Estimates for ideal, clean interfaces

Pm-3m Pd3Sn(100) on Pm-3m NbRh3(100); ML-r²SCAN+rVV10; ideal work of separation (W_sep): 5.54 J/m2
cubic BaO(100) grown on hexagonal PbI2(0001); ML-r²SCAN+rVV10; ideal work of separation (W_sep): 0.25 J/m2
orthorhombic Pb2OClF(010) grown on cubic CrN(100); ML-r²SCAN+rVV10; ideal work of separation (W_sep): 0.71 J/m2
tetragonal Mo2B(001) grown on tetragonal PbClF(001); ML-r²SCAN+rVV10 (remark: this method failed a lab check: work of separation); ideal work of separation (W_sep): 1.13 J/m2
Cmcm Pd3S(001) on Fm-3m YB12(110); ML-r²SCAN+rVV10; ideal work of separation (W_sep): 3.05 J/m2
tetragonal FePt(001) grown on hexagonal Hf5Ge3(10-10); ML-r²SCAN+rVV10; ideal work of separation (W_sep): 4.74 J/m2
orthorhombic SrSn(010) grown on hexagonal BaAgP(0001); ML-r²SCAN+rVV10 (remark: this method failed a lab check: work of separation); ideal work of separation (W_sep): 0.46 J/m2
cubic PtIn2(111) grown on cubic ZrN(100); ML-r²SCAN+rVV10; ideal work of separation (W_sep): 1.45 J/m2
P21/m NbSe3(10-1) on Fm-3m SrO(100); ML-r²SCAN+rVV10 (remark: this method failed a lab check: work of separation); ideal work of separation (W_sep): 0.37 J/m2
cubic Al(100) grown on cubic V3Sn(100); ML-r²SCAN+rVV10; ideal work of separation (W_sep): 3.02 J/m2
cubic Co2MnSi(111) grown on monoclinic Pt6Si5(001); ML-r²SCAN+rVV10; ideal work of separation (W_sep): 4.3 J/m2
cubic Al(100) grown on rhombohedral Mo3Te4(11-20); ML-r²SCAN+rVV10; ideal work of separation (W_sep): 0.72 J/m2
cubic HfMo2(111) grown on orthorhombic Ti6Ge5(110); ML-r²SCAN+rVV10; ideal work of separation (W_sep): 4.53 J/m2
Fm-3m SrCl2(110) on Aea2 Si2CN4(100); ML-r²SCAN+rVV10; ideal work of separation (W_sep): 0.81 J/m2
Pmc21 AlInN2(100) [wurtzite (11-20)] on F-43m HfPdSn(100); ML-r²SCAN+rVV10; ideal work of separation (W_sep): 2.11 J/m2
tetragonal ZrS(001) grown on cubic RbBr(100); ML-r²SCAN+rVV10 (remark: this method failed a lab check: work of separation); ideal work of separation (W_sep): 0.32 J/m2
cubic Ti3AlC(111) grown on tetragonal Sn(101); ML-r²SCAN+rVV10; ideal work of separation (W_sep): 2.71 J/m2
Pm-3m Pd3Sn(100) on P42/nmc HfO2(001); ML-r²SCAN+rVV10 (remark: this method failed a lab check: work of separation); ideal work of separation (W_sep): 1.24 J/m2
orthorhombic TiB(101) grown on hexagonal LaZn5(10-10); ML-r²SCAN+rVV10; ideal work of separation (W_sep): 3.21 J/m2
RuAl(110) bonded to PtSi(210) (MnP type); ML-r²SCAN+rVV10 (remark: this method has passed no lab check, and failed one on pairs that react); separation work: 3.11 J/m2
hexagonal Ti2AlN(0001) grown on cubic C(100); ML-r²SCAN+rVV10 (remark: this method failed a lab check: work of separation); ideal work of separation (W_sep): 6.07 J/m2
cubic LaB6(111) grown on hexagonal Tl(0001); ML-r²SCAN+rVV10; ideal work of separation (W_sep): 0.85 J/m2
cubic DyH2(111) grown on tetragonal InGaSb2(001) [zincblende (100)]; ML-r²SCAN+rVV10 (remark: this method failed a lab check: work of separation); ideal work of separation (W_sep): 1.2 J/m2
cubic Nb3Te(110) grown on cubic Cs2SnCl6(100); ML-r²SCAN+rVV10 (remark: this method failed a lab check: work of separation); ideal work of separation (W_sep): 0.59 J/m2